Machine-learning estimates, not calculations

Compound, Space group, Case, Method, Remark, Result
indium(III) phosphide, F4̄3m, "diffusion of In-site Na via In vacancies, zinc-blende, q=-5", ML-HSE06 hybrid DFT, -, migration barrier 1.74 eV
magnesia, Fm3̄m, C_O–P_Mg complex, surrogate HSE06 hybrid DFT, shallow levels aren't counted, (5+/3+) defect level above the top of the valence band 1.25 eV
baddeleyite (zirconium oxide), -, Ag_Zr–Al_Zr complex, estimated HSE06 hybrid DFT, shallow levels aren't counted, (2−/3−) defect level above the top of the valence band 2.23 eV
β-trisilicon tetranitride, -, Re_Si–Va_N complex, ML-estimated HSE06 hybrid DFT, -, binding energy E_b (isolated defects minus complex) for Re_Si•• + Va_N• → (Re_Si-Va_N)••• -0.4 eV